Surrogate-model predictions for known or invented materials (not simulated directly)

With ML-r2SCAN+rVV10, we obtain for Ti–Zr–Ta–O glass (16.2 at.% Ti, 10 at.% Zr, 6.1 at.% Ta and 67.7 at.% O) (remark: a learned potential made the glass) a formation energy E<sub>f</sub> of -3.35 eV per atom. With ML-r²SCAN, we obtain for non-crystalline FeTaB (atomic ratio Fe:Ta:B = 82:13:5) (remark: a learned potential made the glass) a formation energy E<sub>f</sub> of 0.12 eV per atom. Calculations on amorphous Hf60Zr18Al11Si11 oxynitride with 30% N with ML-r2SCAN+rVV10 (remark: a learned potential made the glass) yield a formation energy E<sub>f</sub> of -2.94 eV per atom. With ML-r2SCAN+rVV10, we obtain for Ti–Al–Zr–O glass (13.8 at.% Ti, 12.8 at.% Al, 8.9 at.% Zr and 64.5 at.% O) (remark: a learned potential made the glass) a formation energy E<sub>f</sub> of -3.37 eV per atom. With ML-r2SCAN+rVV10, we obtain for La–Ta–Al–Ti–O glass (17.7 at.% La, 7.6 at.% Ta, 6.1 at.% Al, 4.7 at.% Ti and 64 at.% O) (remark: a learned potential made the glass) a formation energy E<sub>f</sub> of -3.52 eV per atom. Calculations on GaSbTe glass (atomic ratio Ga:Sb:Te = 16:41:43) with ML-r2SCAN+rVV10 (remark: a learned potential made the glass) yield a formation energy E<sub>f</sub> of -0.06 eV per atom. With ML-r2SCAN+rVV10, we obtain for amorphous Si31Nb36Se33 (remark: a learned potential made the glass) a formation energy E<sub>f</sub> of -0.48 eV per atom. Calculations on Si–B–O–N glass (33.8 at.% Si, 5.5 at.% B, 30.3 at.% O and 30.3 at.% N) with ML-r2SCAN+rVV10 (remark: a learned potential made the glass) yield a formation energy E<sub>f</sub> of -1.86 eV per atom. With ML-r2SCAN+rVV10, we obtain for amorphous Sb22Si35Ge11Se32 (remark: a learned potential made the glass) a formation energy E<sub>f</sub> of -0.05 eV per atom. Calculations on SbTeSe glass (atomic ratio Sb:Te:Se = 24:34:42) with ML-r2SCAN+rVV10 (remark: a learned potential made the glass) yield a formation energy E<sub>f</sub> of -0.04 eV per atom. Calculations on non-crystalline ZrTaTiSi (atomic ratio Zr:Ta:Ti:Si = 73:14:7:6) with ML-r²SCAN (remark: a learned potential made the glass) yield a formation energy E<sub>f</sub> of 0.03 eV per atom. Calculations on GaSbSeS glass (atomic ratio Ga:Sb:Se:S = 33:14:27:26) with ML-r2SCAN+rVV10 (remark: a learned potential made the glass) yield a formation energy E<sub>f</sub> of -0.50 eV per atom.